Formula	Symmetry	Case	Functional	Migration barrier [eV]
barium fluoride	P42/mnm	fluorine diffusion via vacancies, ion charge: -1, path: the easiest	ML-HSE06 on a learned potential's paths	0.2
caesium borohydride	Pnma	cesium diffusion via vacancies, ion charge: 1, path: the easiest	ML-r²SCAN on a learned potential's paths	0.5
vanadium phosphide	Pnma	phosphorus diffusion via vacancies, path: the easiest	ML-r²SCAN on a learned potential's paths	1.5
Ti6AsN4	Cmcm	nitrogen diffusion via vacancies, path: the easiest	ML-r²SCAN on a learned potential's paths	3.0
Zn2HgSiSe4	Pmn21	Zn migration by the interstitial mechanism, charge: 1, path: the easiest	ML-HSE06 on a learned potential's paths	0.5
BiTeSe4	Cm	tellurium hopping between interstitial positions, path: the easiest	ML-r²SCAN on a learned potential's paths	0.4
Mn8Si2B3	Pmmn	manganese hopping between interstitial positions, path: the easiest	ML-r²SCAN on a learned potential's paths	0.8
Cu4GeZnSn2Te8	P-42m	copper diffusion via vacancies, ion charge: 1, path: the easiest	ML-HSE06 on a learned potential's paths	0.9
Al3TiC4	Pm-3m	carbon diffusion via vacancies, path: the easiest	ML-r²SCAN on a learned potential's paths	1.4
Zr2TaS6	C2/m	sulfur diffusion via vacancies, path: the easiest	ML-r²SCAN+rVV10 on a learned potential's paths	1.2
hafnium monocarbide	Fm-3m	carbon hopping between interstitial positions, path: the easiest	ML-r²SCAN on a learned potential's paths	0.6
lutetia	Fd-3m	oxygen diffusion via vacancies, ion charge: -2, path: the easiest	ML-HSE06 on a learned potential's paths	1.1
Ca3Sc3NbSi2O14	P321	calcium hopping between interstitial positions, ion charge: 2, path: the easiest	ML-r²SCAN on a learned potential's paths	0.3
GaSbO4	P2/c	O migration by the vacancy mechanism, charge: -2, path: the easiest	ML-HSE06 on a learned potential's paths	1.4
OsNb8Mo3O32	P1	oxygen diffusion via vacancies, path: the easiest	ML-r²SCAN+rVV10 on a learned potential's paths	1.0
SrCuScS3	Cmcm	copper diffusion via vacancies, ion charge: 1, path: the easiest	ML-r²SCAN on a learned potential's paths	1.7
AlTa2O6	P21/c	aluminum diffusion via vacancies, ion charge: 2, path: the easiest	ML-HSE06 on a learned potential's paths	2.2
Ca2Co3O8	P2/c	oxygen diffusion via vacancies, ion charge: -2, path: the easiest	ML-r²SCAN on a learned potential's paths	1.2
Li12MnO7	Pnma	oxygen hopping between interstitial positions, path: the easiest	ML-r²SCAN+U on a learned potential's paths	0.9
rubidium zinc fluoride	Pm-3m	fluorine hopping between interstitial positions, ion charge: -1, path: the easiest	ML-HSE06 on a learned potential's paths	0.0
MnVSbO6	Pbcn	antimony diffusion via vacancies, ion charge: 2, path: the easiest	ML-HSE06 on a learned potential's paths	2.0
Sr2AuIn8	P4/mmm	gold diffusion via vacancies, path: the easiest	ML-r²SCAN on a learned potential's paths	1.6
Tb7ScO12	C2/c	oxygen diffusion via vacancies, ion charge: -2, path: the easiest	ML-HSE06 on a learned potential's paths	0.9
Eu(OH)2·H2O	P21/m	oxygen diffusion via vacancies, path: the easiest	ML-r²SCAN on a learned potential's paths	0.9
lanthanum pentanickel	P6/mmm	nickel diffusion via vacancies, path: the easiest	ML-r²SCAN on a learned potential's paths	1.2
ZnCdTe2	P-4m2	Cd migration by the interstitial mechanism, charge: 2, path: the easiest	ML-r²SCAN+rVV10 on a learned potential's paths	0.4
Ti3Be8SiO16	C2221	silicon diffusion via vacancies, ion charge: 2, path: the easiest	ML-HSE06 on a learned potential's paths	2.7
ordered CdSe0.75S0.25	P-43m	sulfur hopping between interstitial positions, path: the easiest	ML-HSE06 on a learned potential's paths	0.6
La2InAlTa2O10	C2/c	lanthanum diffusion via vacancies, ion charge: 2, path: the easiest	ML-r²SCAN on a learned potential's paths	2.7
MgCu2O3	Cmmm	Mg migration by the vacancy mechanism, charge: 2, path: the easiest	ML-r²SCAN on a learned potential's paths	1.4
Cs2LiAlBi2	Ibam	aluminum diffusion via vacancies, ion charge: 2, path: the easiest	ML-r²SCAN+rVV10 on a learned potential's paths	1.2
Fe2CuO4	P4/ncc	oxygen diffusion via vacancies, ion charge: -2, path: the easiest	ML-HSE06 on a learned potential's paths	0.9